Estimates for ideal, clean interfaces

| compound | theory | remark | result |
|---|---|---|---|
| SmRh(100) (Pm-3m) on CoAl(111) (Pm-3m) | ML-r²SCAN+rVV10 | - | ideal work of separation (W_sep) 4.7 J/m2 |
| Fd-3m HfMo2(100) on Pm-3m SrTiO3(100) | ML-r²SCAN+rVV10 | this method failed a lab check: work of separation | ideal work of separation (W_sep) 3.1 J/m2 |
| Cu3TaTe4(100) (P-43m) on Cu2ZnSiTe4(001) (I-42m) | ML-r²SCAN+rVV10 | - | ideal work of separation (W_sep) 0.8 J/m2 |
| Er(10-10) (P63/mmc) on W2B(001) (I4/mcm) | ML-r²SCAN+rVV10 | - | ideal work of separation (W_sep) 4 J/m2 |
| HfC(100) (Fm-3m) on Th3N4(0001) (R-3m) | ML-r²SCAN+rVV10 | this method failed a lab check: work of separation | ideal work of separation (W_sep) 1.7 J/m2 |
| WTe2(001) (Pmn21) on CrI3(0001) (R-3) | ML-r²SCAN+rVV10 | this method failed a lab check: work of separation | ideal work of separation (W_sep) 0.3 J/m2 |
| La(001) on TiSi(110) (FeB structure) | ML-r²SCAN+rVV10 | this method has passed no lab check, and failed one on pairs that react | separation work 2.3 J/m2 |
| YGe3(001) (Cmcm) on CdS(10-10) (P63mc) | ML-r²SCAN+rVV10 | this method failed a lab check: work of separation | ideal work of separation (W_sep) 0.8 J/m2 |
| Ta2N(10-10) (P-31m) on MgPdF6(01-12) (R-3) | ML-r²SCAN+rVV10 | this method failed a lab check: work of separation | ideal work of separation (W_sep) 6 J/m2 |
| Im-3m Nb(110) on P41212 TeO2(100) | ML-r²SCAN+rVV10 | this method failed a lab check: work of separation | ideal work of separation (W_sep) 4.4 J/m2 |
| NiMnSb(111) (F-43m) on Cu3AsS4(010) (Pmn21) | ML-r²SCAN+rVV10 | this method failed a lab check: work of separation | ideal work of separation (W_sep) 2.6 J/m2 |
| MgTe(11-20) (P63mc) on GaP(100) (F-43m) | ML-r²SCAN+rVV10 | - | ideal work of separation (W_sep) 1 J/m2 |